Surrogate-model predictions

A magnesium atom occupying a silicon site beside a C_Si substitution in diamond cubic Si (Fd-3m) was studied in ML-estimated HSE06, where its binding energy of the pair in charge state -1 equals 1.03 eV.
Mn on C's site next to interstitial F in 4H-SiC (P63mc) was studied in estimated HSE06, where its binding energy (Fermi level at mid-gap) equals 1.49 eV.
Within surrogate HSE06, N on the O sublattice and Li at a site normally held by Al side by side in α-Al2O3 (R-3c) is found to have a binding energy (positive if they attract) (Li_Al(+1) + N_O(+3) → Li_Al–N_O(+4)) of 3.84 eV.
Within estimated HSE06, Ga on the C sublattice as a nearest neighbour of Pd occupying one C site in diamond is found to have a binding energy (positive if they attract) (between neutral defects) of 3.05 eV.
A nearest-neighbor pair of a V_La vacancy and a C_O substitution in hexagonal La2O3 was studied in ML-estimated HSE06, where its binding energy (positive if they attract) (C_O(+4) + v_La(-3) → C_O–v_La(+1)) equals 3.88 eV.
Within ML-predicted HSE06, Ga in place of one O atom paired with O on the Sc site in cubic Sc2O3 (Ia-3) is found to have a binding energy for E_F pinned at mid-gap of 4.93 eV.
Within ML-estimated HSE06, one W atom in place of a host In atom next to a single Be atom replacing In in bixbyite In2O3 is found to have a binding energy for E_F pinned at the host's own trapped hole's level of -0.32 eV.
Within estimated HSE06, a nearest-neighbor pair of a fluorine atom at an interstitial site and zirconium in place of one boron atom in h-BN (P63/mmc) is found to have a complex binding energy with E_F at the valence band's top of 0.32 eV.